Machine-learning estimates, not calculations

Formula & Method & Remark & W_sep [J/m2] \\
\hline
cubic ZnS(110)/CaPtO₃(110) interface & surrogate r2SCAN+rVV10 & - & 1.75 \\
triclinic HfZrO₄(101) [baddeleyite (-101)]/NaLuS₂(0001) interface & surrogate r2SCAN+rVV10 & - & 0.71 \\
SbI₃(01-12)/AgCl(100) interface & surrogate r2SCAN+rVV10 & - & 0.37 \\
Fm-3m Ni(110) on P63mc CdS(11-20) & surrogate r2SCAN+rVV10 & this method failed a lab check: work of separation & 2.03 \\
A15 W(111)/Sc₂O₂S(0001) interface & surrogate r2SCAN+rVV10 & this method failed a lab check: work of separation & 2.35 \\
YPd₃(111)/Ir(100) interface & surrogate r2SCAN+rVV10 & - & 4.13 \\
TiB(101)/TeO₂(100) interface & surrogate r2SCAN+rVV10 & this method failed a lab check: work of separation & 6.11 \\
Mo(100)/ferroelectric orthorhombic HfO₂(110) interface & surrogate r2SCAN+rVV10 & this method failed a lab check: work of separation & 2.28 \\